ML estimates for possibly hypothetical materials (not calculations):

ML-HSE gives Ge incorporated on the As sublattice (Ge_As) in BaMgAsF in P4/nmm (remark: further charges may be stable) an acceptor ionization energy (0/1-) of 1.00 eV.
ML-r²SCAN+rVV10 with HSE06 band edges gives an As antisite on the Be site (As_Be) in BeGeSi2As2 in Cmc21 (remark: further charges may be stable) an acceptor ionization energy (0/1-) of 1.06 eV.
ML-HSE predicts that C incorporated on the O sublattice (C_O) in BaNbSbO6 in P-31c (remark: further charges may be stable) has an acceptor ionization energy (0/1-) of 3.40 eV.
ML-DD-RSH-CAM predicts that Al incorporated on the Ti sublattice (Al_Ti) in titanium(IV) oxide in P42/mnm (remark: further charges may be stable) has an acceptor ionization energy (0/1-) of 0.79 eV.
ML-HSE predicts that Be on Al's site in AgZnAlTe3 in Cm (remark: further charges may be stable) has an acceptor ionization energy (0/1-) of 0.03 eV.
ML-HSE gives Si incorporated on the P sublattice (Si_P) in cobalt triphosphide skutterudite (remark: further charges may be stable) an acceptor ionization energy (0/1-) of 0.00 eV.
ML-r²SCAN+rVV10 with HSE06 band edges gives Sn incorporated on the Bi sublattice (Sn_Bi) in YBi3Te6 in P4/nmm (remark: further charges may be stable) an acceptor ionization energy (0/1-) of 0.04 eV.
ML-r²SCAN with HSE06 band edges gives Nb incorporated on the Zn sublattice (Nb_Zn) in zinc metagermanate in C2/m (remark: further charges may be stable) an acceptor ionization energy (0/1-) of 3.99 eV.
ML-r²SCAN with HSE06 band edges predicts that N incorporated on the O sublattice (N_O) in magnesium aluminium oxide in Fd-3m (remark: further charges may be stable) has an acceptor ionization energy (0/1-) of 2.87 eV.
ML-r²SCAN+rVV10 with HSE06 band edges predicts that Si on V's site in Zn4VS5 in P1 (remark: further charges may be stable) has an acceptor ionization energy (0/1-) of 1.79 eV.
ML-r²SCAN with HSE06 band edges predicts that a N antisite on the Ga site (N_Ga) in Ga7BN8 in Pna21 (remark: further charges may be stable) has an acceptor ionization energy (0/1-) of 2.33 eV.
ML-HSE predicts that Ba incorporated on the Mg sublattice (Ba_Mg) in magnesium selenide in Fm-3m (remark: further charges may be stable) has an acceptor ionization energy (0/1-) of 3.27 eV.
ML-r²SCAN with HSE06 band edges gives Cu incorporated on the Mg sublattice (Cu_Mg) in magnesium diselenite in Pbcn (remark: further charges may be stable) an acceptor ionization energy (0/1-) of 2.87 eV.
ML-HSE gives Li incorporated on the Sr sublattice (Li_Sr) in BaSr2MgSi2O8 in P-3m1 (remark: further charges may be stable) an acceptor ionization energy (0/1-) of 0.64 eV.
ML-HSE predicts that Se on Al's site in AgAlSe2 in I-42d (remark: further charges may be stable) has an acceptor ionization energy (0/1-) of 1.14 eV.
ML-r²SCAN with HSE06 band edges gives Pd incorporated on the Ca sublattice (Pd_Ca) in Ca2PtO4 in Pbam (remark: further charges may be stable) an acceptor ionization energy (0/1-) of 2.03 eV.